Properties predicted by machine learning (not calculations).

When the As vacancy (VAs) in ordered In0.875Al0.125As (space group F-43m, cubic) is calculated with ML-DD-RSH-CAM (remark: further charges may be stable), the ε(0/1-) − Ev is 0.8 eV.

When BL TaRhTe4 is calculated with ML-r2SCAN+rVV10 (remark: this method failed a lab check), the work of adhesion (Wad) is 0.36 J m-2.

We ran ML-DFT-HSE06 on Ag5F2 (space group C2/m, monoclinic) and found that its predicted energy band gap is 0.0 eV.

When ThZr3S8 (space group P-3m1, trigonal) is calculated with ML-DFT-HSE06, the predicted energy band gap is 2.0 eV.